Surrogate-model predictions for possibly hypothetical materials (not calculations):

Task: estimate the ML-r2SCAN+rVV10 result for the (210) face of KNaSe [Pnma].
Answer: ionisation energy 4.17 eV

Q: What does ML-r2SCAN+rVV10 with HSE06 band edges give for V_Se in Ag₃TaSe₄ [P4̄3m] (in the growth limit that most favours this defect) (remark: further charges may be stable)?
A: The E_form (EF at midgap) is 2.20 eV.

Task: estimate the ML-GW (G0W0@HSE06) result for Rb₂TiTe₂Se [C2/c].
Answer: predicted electronic band gap 2.07 eV

Task: estimate the ML-r²SCAN result for hafnium in hexagonal close-packed cobalt at 900 K.
Answer: Gibbs energy of GB segregation -0.65 eV

Task: estimate the ML model of a dielectric-dependent hybrid with spin–orbit coupling result for the β-In₀.₂₅Al₀.₇₅GaO₃–β-Ga₀.₅Al₁.₅O₃ heterointerface, pseudomorphic on β-Al₁.₂₅In₀.₅Ga₀.₂₅O₃(2̄01) (remark: this method failed a lab check).
Answer: Ev(β-Al₀.₇₅In₀.₂₅GaO₃) - Ev(β-Al₁.₅Ga₀.₅O₃) 0.40 eV

Task: estimate the ML-HSE result for the (201̄) face of Ba₃SrMg₂Te₂O₁₂ [C2/m] (from the bulk band edges).
Answer: ionisation energy 5.25 eV

Task: estimate the ML-HSE06 with spin–orbit coupling result for the Ga₀.₄₃₇₅In₀.₅₆₂₅As–MgSe₀.₅₆₂₅S₀.₄₃₇₅ heterointerface, pseudomorphic on AlAs₀.₃₇₅Sb₀.₆₂₅(001) (remark: this method failed a lab check).
Answer: Ec(MgS₀.₄₃₇₅Se₀.₅₆₂₅) - Ec(In₀.₅₆₂₅Ga₀.₄₃₇₅As) 1.21 eV

Q: What does ML-r2SCAN with HSE06's shift give for a-Ta₀.₉₆Al₀.₀₄O₁.₉₈N₀.₃₂ (remark: a learned potential made the glass; this method failed a lab check)?
A: The predicted optical band gap (Tauc) is 3.91 eV.

Q: What does ML-HSE give for Ra3LaCl9 [P4mm]?
A: The predicted electronic band gap is 5.79 eV.

Task: estimate the ML-LDA result for MoAs2S [P-1].
Answer: formation energy from the elements -0.41 eV/atom

Task: estimate the ML-r²SCAN result for Mg₂Al₃YS₈ [R3̄m].
Answer: bulk modulus B 81 GPa

Task: estimate the ML-r²SCAN result for AlNiMg₂ [I4/mmm].
Answer: formation energy from the elements -0.20 eV/atom

Task: estimate the ML-HSE result for Li_Cd in Ca₃CdS₄ [P4/mmm] (remark: further charges may be stable).
Answer: (0/-1) CTL above the VBM 0.09 eV

Q: What does ML-r²SCAN give for Ga₂Mo₃O₁₂ (gallium molybdate) [Pbcn]?
A: The static relative permittivity is 7.2.

Q: What does ML-r²SCAN give for a-Si₀.₇₂Ta₀.₂₈O₁.₇₈N₀.₂₄ (remark: a learned potential made the glass)?
A: The formation energy per atom (ΔEf) is -2.64 eV/atom.

Task: estimate the ML-PBEsol with spin–orbit coupling result for SrY₄In₅ [P4/mmm].
Answer: bulk resistivity at room temperature 39.2 μΩ cm